Machine-learned estimates follow: all values approximate what the named method would give, and none is a calculation or measurement. Some random noise has been added.

The surrogate HSE06 hybrid DFT functional places the total neutral-cluster binding energy for a monovacancy with one Te and one Bi substituted in its first shell in diamond cubic silicon (Fd3̄m) at 4.85 eV.
Q: What is the surrogate HSE06 hybrid DFT pair binding energy (neutral pair from neutral constituents, positive = bound) for a substitutional Br impurity at the Si site next to a vacancy on the Ge sublattice (Br(Si)–V(Ge)) in zinc-blende SiGe (ordered alloy structure)? A: 2.70 eV.
If you need the E$_b$ (isolated defects minus complex) for neutral pair from neutral constituents for selenium incorporated on the silicon sublattice complexed with zirconium in an interstitial position (Se$_{Si}$–Zr$_{i}$) in zinc blende Si$_{0.5}$Ge$_{0.5}$ (F$\bar{4}$3m, an ordered alloy), surrogate HSE06 hybrid DFT gives 1.19 eV.
The surrogate HSE06 hybrid DFT binding energy (positive if they attract) (between neutral defects) for Ni on Si's site next to interstitial Ta in zinc-blende SiGe (F-43m, an ordered alloy) is about 2.3 eV.
The predicted binding energy (positive if they attract) (between neutral defects) for La on Ge's site next to interstitial Au in diamond-cubic Ge (Fd-3m), using surrogate HSE06 hybrid DFT, is 2.3 eV.
For the defect in diamond-cubic Ge (Fd-3m) made by adding a single Pd interstitial to the Mg2V cluster, surrogate HSE06 hybrid DFT gives the capture energy (drop in energy on adding one neutral interstitial to the neutral cluster) as 1.57 eV.
Based on surrogate HSE06 hybrid DFT, the binding energy (positive if bound) for neutral defects for Bi_Si-Ru_Si in Si is estimated at 1.5 eV.
